crystal	symmetry	method	remark	result
Ba4Nb4MoO17	P41	ML-r2SCAN	-	effective hole mass 6.2 m₀
TiN(001) on RuO2(101) (rutile structure)	-	ML-r2SCAN+rVV10	this method failed a lab check	interfacial cleavage energy 2.64 J/m2
Rh(111) on ZrN(110) (rock salt structure)	-	ML-r2SCAN+rVV10	this method failed a lab check	interfacial cleavage energy 4.12 J/m2
PtAu2O5(101)	C2/m, no. 12	ML-r2SCAN	-	work function φ 6.54 eV